Predictions of a model fitted to DFT for possibly hypothetical materials

* Ba2GeO4 (I4/mmm), neutral O vacancy, O-rich: ML-r²SCAN change of net moment 0.00 μB
* Ca₂P₂O₆ (C2/m), neutral vacancy on the P sublattice, P-rich: ML-r²SCAN change of net moment 1.01 μB
* Ca3NF3 (Pm-3m), neutral Ca vacancy, Ca-rich: ML-r²SCAN change of net moment 1.83 μB
* BaB₁₂Ni₁₂ (P31c), neutral vacancy on the B sublattice, B-rich: ML-r²SCAN change of net moment -0.01 μB
* Lu₇ScMn₄V₄O₂₄ (P1), neutral vacancy on the vanadium sublattice, V-rich: ML-r2SCAN+U change of net moment -2.85 μB
* SnS (Fm3̄m), neutral vacancy on the S sublattice, S-rich: ML-r2SCAN+rVV10 change of net moment 0.00 μB
* Sr₂HfO₄ (I4/mmm), neutral vacancy on the Hf sublattice, Hf-rich: ML-r²SCAN change of net moment 1.49 μB
* Be₃As₂ (P4̄m2), neutral vacancy on the As sublattice, As-rich: ML-r²SCAN change of net moment 0.86 μB
* Mg3Ru4Si12 (Cmce), neutral Ru vacancy, Ru-rich: ML-r²SCAN change of net moment 0.00 μB
* Ga7CN8 (P-42m), neutral Ga vacancy, Ga-rich: ML-r²SCAN change of net moment 0.11 μB
* ZrTaTe (P4/nmm), neutral vacancy on the Zr sublattice, Zr-rich: ML-r²SCAN change of net moment 0.00 μB
* NaNO₂ (Cm), neutral vacancy on the O sublattice, O-rich: ML-r²SCAN change of net moment 0.00 μB
* Mg₁₈Ti₁₀In₁₂Si₁₅ (P2₁/m), neutral vacancy on the Mg sublattice, Mg-rich: ML-r²SCAN change of net moment 0.00 μB
* Ti₇IrO₁₆ (Immm), neutral vacancy on the Ti sublattice, Ti-rich: ML-r²SCAN change of net moment 1.30 μB
* InBiO3 (Pnma), neutral Bi vacancy, Bi-rich: ML-r2SCAN+U change of net moment 1.02 μB
* YPd₂Sc₂ (P4/mmm), neutral vacancy on the Sc sublattice, Sc-rich: ML-r²SCAN change of net moment 0.00 μB
* MgScON (Pca2₁), neutral vacancy on the O sublattice, O-rich: ML-r²SCAN change of net moment 0.00 μB
* Be₂ZnS₃ (Cc), neutral vacancy on the Zn sublattice, Zn-rich: ML-r2SCAN+rVV10 change of net moment 0.95 μB
* SrMgZnF₆ (P3̄1c), neutral vacancy on the F sublattice, F-rich: ML-r2SCAN+U change of net moment 0.95 μB
* Zr₅Bi₃ (P6₃/mcm), neutral vacancy on the Zr sublattice, Zr-rich: ML-r²SCAN change of net moment 0.01 μB
* Lu₆SO₁₂ (R3̄), neutral vacancy on the S sublattice, S-rich: ML-r²SCAN change of net moment 0.22 μB
* ZrF₄·3H₂O (P1̄), neutral vacancy on the F sublattice, F-rich: ML-r2SCAN+rVV10 change of net moment 1.00 μB
* IrSi (Pnma), neutral Ir vacancy, Ir-rich: ML-r²SCAN change of net moment 0.00 μB
* TlAlVF₆ (Imma), neutral vacancy on the Tl sublattice, Tl-rich: ML-r2SCAN+U change of net moment -0.43 μB
* Y₃SiC (Cmcm), neutral vacancy on the Si sublattice, Si-rich: ML-r²SCAN change of net moment 0.04 μB
* Mg₅SSe₄ (I4̄m2), neutral vacancy on the S sublattice, S-rich: ML-r²SCAN change of net moment -0.01 μB
* Sc₂Cu₃Ga₅ (Imm2), neutral vacancy on the Cu sublattice, Cu-rich: ML-r2SCAN+rVV10 change of net moment 0.00 μB
* NiB₂C₂ (Cmce), neutral vacancy on the B sublattice, B-rich: ML-r²SCAN change of net moment 0.39 μB
* MgPtTeO₆ (P3̄), neutral vacancy on the O sublattice, O-rich: ML-r²SCAN change of net moment 0.00 μB
* Y₄Pt₁₅Sb (P4/mmm), neutral vacancy on the Pt sublattice, Pt-rich: ML-r²SCAN change of net moment 0.00 μB
* Ba2Nb2Pb2W6O27 (R-3m), neutral W vacancy, W-rich: ML-r2SCAN+rVV10 change of net moment 0.16 μB
* AlIn₂CuIrO₇ (R3̄m), neutral vacancy on the Ir sublattice, Ir-rich: ML-r²SCAN change of net moment 2.67 μB